Estimates for ideal, clean interfaces

Formula  Method  Remark  Work of separation (WoS) [J/m2]
P6_3/mmc Ti3AlC2 (0001)/Fddd RuGa2 (001) stack  estimated r2SCAN+rVV10  this method failed a lab check: work of separation  4.4
P6_3/mmc Ti (10-11)/P6_3/mmc Ti2AlN (0001) stack  estimated r2SCAN+rVV10  -  4.6